Within ML-r2SCAN, Pt3Sn2Sb4 (space group I422) is found to have a K0 of 103 GPa.

Ni2Pd6Ag (space group I4/mmm) was studied in ML-PBEsol + spin-orbit coupling, where its electron-phonon resistivity at 300 K equals 5.8 μΩ cm.

ordered Ba1.5Sr0.5As3Rh8 (space group Amm2) was studied in ML-r2SCAN+rVV10, where its plasma frequency ωp equals 2.53 eV.

Sn3H28C21O4 (space group P21/c) was studied in ML-PBE0 (remark: without LO-TO splitting), where its ω_max(Γ) equals 3291 cm-1.